Machine-learning estimates, not calculations

P63/mcm Ti5Si3(0001) on Pm-3m MgPd(111) was studied in surrogate r2SCAN+rVV10, where its work of separation equals 3.79 J/m².